# Estimates from a network trained on simulations for possibly hypothetical materials

## Ir2TbZr3 (No. 26)
ML-DFT (r2SCAN) results
shear modulus of elasticity: 35 GPa

## KNbNd2O6 (No. 14)
ML-DFT (r2SCAN) results
shear modulus of elasticity: 49 GPa

## Pd4Pt3 (No. 166)
ML-DFT (r2SCAN) results
shear modulus of elasticity: 64 GPa

## Y2SiSe (R-3m)
ML-DFT (r2SCAN) results
shear modulus of elasticity: 46 GPa

## CCrSi2Y3 (No. 141)
ML-DFT (r2SCAN) results
shear modulus of elasticity: 69 GPa

## BaO8V2Zr (No. 12)
ML-r2SCAN+rVV10 results
shear modulus of elasticity: 29 GPa

## N3Ti4Zn (No. 63)
ML-DFT (r2SCAN) results
shear modulus of elasticity: 132 GPa

## I3N7 (No. 76)
ML-DFT (r2SCAN) results
shear modulus of elasticity: 7 GPa

## KSe8Ta6 (No. 147)
ML-DFT (r2SCAN) results
shear modulus of elasticity: 57 GPa

## Ge4Mo9W3 (No. 6)
ML-DFT (r2SCAN) results
shear modulus of elasticity: 122 GPa

## GaKSi (No. 129)
ML-DFT (PBEsol) results
shear modulus of elasticity: 14 GPa

## Ag16Bi24In15PtS8 (No. 1)
ML-r2SCAN+rVV10 results
shear modulus of elasticity: 14 GPa